ML-r2SCAN+rVV10 gives Y (0001) on a bixbyite-type In2O3 (110) substrate (remark: this method failed a lab check) an ideal work of separation (W_sep) of 4.0 J m⁻².
ML-r2SCAN+rVV10 with HSE06 band edges gives Fm-3m Pt(111) on I-42d MgGeAs2(110) (remark: this method failed a lab check) a Schottky barrier to the conduction band of 0.6 eV.
ML-r²SCAN predicts that Ca8Pt2Au3 in Cmmm has a predicted bandgap energy of 0.0 eV.
ML-r²SCAN gives tetragonal MgNiAu2 in P4/mmm a shear modulus μ of 53 GPa.
ML-r2SCAN with HSE06's shift predicts that amorphous 55ZnO–26SiO2–19WO3 (mol%) (remark: a learned potential made the glass; this method failed a lab check) has a predicted Tauc gap energy E_T of 4.3 eV.
ML-r²SCAN predicts that monoclinic Ti5Se2 in C2/c has a shear modulus μ of 50 GPa.
ML-r²SCAN predicts that tetragonal BaNb2CoWO10 in P4/mmm (at 300 K) has an isotopically pure κ_ph of 3 W/mK.
ML-r2SCAN+U+rVV10 gives trigonal NaLiPuCl6 in P-31c a shear modulus μ of 10 GPa.
ML-HSE06 predicts that BaCaO2 in P3121 has an optical permittivity ε_opt of 3.3.
an ML model of a dielectric-dependent hybrid+SOC predicts that La0.5Bi0.5ScO3/SrHfO3 on PbSnO3(001) (remark: this method failed a lab check) has a valence band discontinuity ΔE_v (positive if higher in La0.5Bi0.5ScO3) of 1.1 eV.
ML-r2SCAN+rVV10 predicts that monoclinic GeSeS2 in P21/m has a m_e* of 0.4 mₑ.
ML-r2SCAN with HSE06 band edges predicts that Al_As in triclinic Ga27As26N in P1 (in the growth that favours it most) (remark: further charges may be stable) has a formation energy (E_F = E_g/2) of 2.2 eV.
ML-r2SCAN+rVV10, quasi-harmonic to first order predicts that trigonal AgLaTe2 in P-3m1 has an average linear CTE at room temperature (r2SCAN) of 17 ×10⁻⁶ K⁻¹.
ML-r²SCAN predicts that trigonal Cs3Ta3O6(BO3)2 in P31m has an effective hole mass of 6 mₑ.
ML-r2SCAN+rVV10 with HSE06 band edges predicts that Tb on Zn's site in ZnInPO in R3m (remark: further charges may be stable; 4f levels left out) has a transition level ε(1+/0) measured from the VBM of 0.9 eV.
ML-r2SCAN+U gives Na4MnVCl6F4 in I-4c2 an effective hole mass of 8 mₑ.
ML-r²SCAN predicts that the tetragonal Mn2Sc3Sn2O2(105) surface in I4/mmm has a surface energy of 1.0 J m⁻².
ML-r2SCAN+rVV10 gives amorphous 75.4SnO2–9.3Ga2O3–15.3MgO (mol%) (remark: a learned potential made the glass) a mass density (ρ) of 6.1 g/cm^3.
ML-r²SCAN predicts that In3Be on top of amorphous HfO2 (remark: a learned potential made the glass) has an ideal work of separation with unrelaxed surfaces of 1.2 J m⁻².
ML-HSE06+SOC gives InP0.5625Sb0.4375/AlAs0.25Sb0.75 on In0.875Al0.125As(001) (remark: this method failed a lab check) a valence band discontinuity ΔE_v (positive if higher in InP0.5625Sb0.4375) of 0.2 eV.
ML-HSE06 gives cubic Cs2K2RbNa4YbBr12 in Fm-3m a predicted bandgap energy of 2.9 eV.
ML-HSE06+SOC gives Hg0.125Mg0.875S/Si0.375Ge0.625 on Si0.71875Ge0.28125(001) (remark: this method failed a lab check) a valence band discontinuity ΔE_v (positive if higher in Hg0.125Mg0.875S) of -2.1 eV.
ML-r²SCAN predicts that Nb6Fe16Pt7 in I4/mmm has a K_0 of 192 GPa.
ML-r²SCAN predicts that tetragonal CaCr4C4 in I4/m has a predicted bandgap energy of 0.0 eV.